# Estimates from a network trained on simulations for possibly hypothetical materials (not calculations)

Within ML-r2SCAN, Ti3Pd on amorphous HfO2 (remark: a learned potential made the glass) is found to have an unrelaxed W_sep of 3.66 J/m2.

Y2BiO2(001) (I4/mmm) on Pb2OClF(001) (Cmme) was studied in ML-r²SCAN+rVV10 with HSE06 band edges (remark: this method failed a lab check), where its Schottky barrier Φn equals 0.44 eV.

CoZn13 on AlN(10-10) was studied in ML-r²SCAN with HSE06 band edges (remark: this method failed a lab check), where its Schottky barrier Φn equals 2.84 eV.

LiBaNdSi3O9 (P2_1/c) was studied in ML-r2SCAN, where its electron band mass equals 0.51 m₀.

amorphous Al-Sr-Si-O-N (cation ratio Al:Sr:Si = 72:17:11, N/(N+O) = 0.12) was studied in ML-r²SCAN+rVV10 (remark: a learned potential made the glass), where its energy of formation equals -2.97 eV atom⁻¹.

A neutral B vacancy defect (Vac(B)) in Ba3Sc(BO3)3 (R-3) (boron-rich environment) was studied in ML-r2SCAN, where its E_f equals 9.16 eV.

Within ML-HSE06 with spin–orbit coupling, the AlSb/In0.25Al0.75As0.3125Sb0.6875 interface on a (001) GaSb substrate (remark: this method failed a lab check) is found to have a VBO (AlSb relative to In0.25Al0.75As0.3125Sb0.6875) of 0.04 eV.

Within ML-r2SCAN, ScNbNiB4Sb4Rh (Cmcm) is found to have an incompressibility of 111 GPa.

the In0.6875Ga0.3125As0.5P0.5/GaAs0.125P0.0625Sb0.8125 interface on a (001) Hg0.25Zn0.75Se substrate was studied in ML-HSE06 with spin–orbit coupling (remark: this method failed a lab check), where its CBO (GaAs0.125P0.0625Sb0.8125 relative to In0.6875Ga0.3125As0.5P0.5) equals 0.60 eV.

The (110) surface of MnH2P2O7 (C2/c) (from the bulk band edges) was studied in ML-r2SCAN, where its ionization potential equals 6.74 eV.

Zr7Sc9Ga9Te6Se26 (P4/mmm) was studied in ML-r²SCAN+rVV10 (remark: without LO-TO splitting), where its highest phonon wavenumber at q = 0 (without LO–TO splitting) equals 304 cm^-1.

Within an ML model of a dielectric-dependent hybrid with spin–orbit coupling, the BiAl0.25Lu0.75O3/KNbO3 interface on a (001) KTaO3 substrate (remark: this method failed a lab check) is found to have a VBO (BiAl0.25Lu0.75O3 relative to KNbO3) of 0.87 eV.

Within ML-r²SCAN+rVV10, the Al(100)/TiS3 monolayer contact is found to have an unrelaxed work of adhesion of 2.41 J/m2.

Within ML-r2SCAN, an isolated Ru solute atom in rhodium (Fd-3m) is found to have a dissolution energy from the elemental solute of 0.17 eV.

Within ML-r²SCAN with HSE06 band edges, C49-TiSi2 on F-terminated diamond(110) (remark: this method failed a lab check) is found to have a Schottky barrier Φn of 0.89 eV.

glassy Ca65Ni24Zn11 (at.%) was studied in ML-r2SCAN (remark: a learned potential made the glass), where its energy of formation equals 0.00 eV atom⁻¹.